These calculated values have been blurred a little, so none is exact

| Formula | Symmetry | System | Theory | Remark | Result |
|---|---|---|---|---|---|
| monoclinic HfO2 | P21/c | vacancy on the O sublattice in the first coordination shell of Zr occupying one Hf site | approximate HSE06 | - | depth of the -1/-2 level below the CBM 0.39 eV |
| diamond cubic Si | - | Pt at a Si site | approximate HSE06 | - | transition level below conduction band (+1/0) 0.46 eV |
| wurtzite GaN | - | complex of a Mn_Ga substitution and interstitial gallium | approximate HSE06 | Mn_Ga–Ga_i(+1) has rearranged away from the named sites; Mn_Ga–Ga_i(0) has rearranged away from the named sites; at or just beyond a band edge in HSE06 | ε(+1/0) measured down from the conduction band edge 0.11 eV |